ML-r²SCAN+U predicts that Tl2Sn6TiCl18 (space group R-3, rhombohedral) has a volume per atom of 29.4 Å³/atom.
ML-DFT-r2SCAN predicts that Sc6BBi2 (space group C2/m, monoclinic) has a wavelength of the dip in reflectivity of 497 nm.
ML-r²SCAN with spin–orbit coupling gives LaZnThN3 (space group P2_1/m, monoclinic) a k-linear spin-splitting coefficient of the valence band of 0.0000 eV Å.
ML-DFT-r2SCAN gives CaSiGeO5 (space group C2, monoclinic) a mean polar LO phonon energy of 70.9 meV.
ML-r²SCAN+rVV10 gives BiYS3 (space group P2_1/m, monoclinic) a Poisson's ratio (μ) of 0.293.
ML-r²SCAN+rVV10 gives Ba2BeBiAs (space group Cmc2_1, orthorhombic) (at 300 K) a cutoff frequency for 90% of the phonon heat transport of 85 cm⁻¹.
ML-DFT-r2SCAN predicts that TiIr14Zn (space group Amm2, orthorhombic) has a DOS at EF of 0.85 per eV per atom.
ML-DFT-r2SCAN gives Na2BaNb2O7 (space group I4/mmm, tetragonal) a magnetic moment per atom of 0.000 μ_B/atom.
ML-r²SCAN+rVV10 and r²SCAN predicts that Sr2BiAlS5 (space group Cmc2_1, orthorhombic) has a polaronic electron mass of 1.27 m0.
ML-r²SCAN+rVV10 predicts that AgGaTeSe (space group Cc, monoclinic) (at 300 K) has a cutoff frequency for 50% of the phonon heat transport of 26.6 cm⁻¹.
ML-DFT-r2SCAN gives CoAgAl2 (space group P4/mmm) a maximum on-site magnetic moment of 0.90 μ_B.
ML-DFT-r2SCAN gives K5SbO4F2 (space group Amm2, orthorhombic) a valence-band density-of-states effective mass of 13.4 m0.
ML-DFT-r2SCAN gives Sb2As3N7 (space group C2/c, monoclinic) a volume per atom of 16.1 Å³/atom.
ML-DFT-r2SCAN predicts that Sr7Zn8GeW14N30 (space group P-1) has a normal-incidence reflectance below the band gap of 0.257.
ML-r²SCAN shifted to the HSE06 gap predicts that Rb3SF8 (space group I-42m, tetragonal) has a birefringence (λ = 589 nm) of 0.132.
ML-r²SCAN+U gives MgCd3FeO8 (space group C2/m, monoclinic) a S-wave velocity VS of 2.63 km s⁻¹.
ML-r²SCAN+rVV10 gives F-43m ZnSe(110) on F-43m BAs(110) an interfacial dipole of -0.56 eV.
ML-DFT-r2SCAN predicts that HfAgAs2 (space group Cmcm, orthorhombic) has an optical dielectric constant (real part, 633 nm) of 3.4.
ML-DFT-r2SCAN gives the (20-1) surface of Bi3In5S12 (space group C2/m) a filled surface-state position with respect to the VB maximum of 0.429 eV.
ML-r²SCAN+rVV10 predicts that V(110) on BaO-ended BaTiO3(001) (cubic perovskite structure) (remark: this method failed a lab check) has a W_adh (upper limit 2 × metal surface energy) of 1.17 J/m^2.
ML-r²SCAN+rVV10 gives Cu2RhS6 (space group P-62m, hexagonal) a predicted Eg (with SOC) of 0.00 eV.
ML-DFT-r2SCAN gives Mg6AgPd2AuC6 (space group Imm2, orthorhombic) a cohesive energy including spin-orbit coupling of 4.47 eV atom⁻¹.
ML-r²SCAN shifted to the HSE06 gap predicts that LiSbSO6 (space group P-31c, trigonal) has a n⊥c (λ = 589 nm) of 1.87.
ML-DFT-r2SCAN gives Ni2ZnSi (space group P4/mmm, tetragonal) an optical dielectric constant (real part, 633 nm) of -3.5.